Crystal, Method, Remark, Estimated Tauc optical gap [eV]
a-Ge0.25Si0.36Te0.14Se0.25, ML-r2SCAN with HSE06's shift, a learned potential made the glass; this method failed a lab check, 0.98